a-Ge–Si–Sb–Te (25 at.% Ge, 27 at.% Si, 10 at.% Sb and 38 at.% Te) by ML-r2SCAN meta-GGA (remark: a learned potential made the glass) => zero-frequency dielectric constant 20.0
a-InHfSiOx (In:Hf:Si = 67:19:14) by ML-r2SCAN meta-GGA (remark: a learned potential made the glass) => zero-frequency dielectric constant 15.0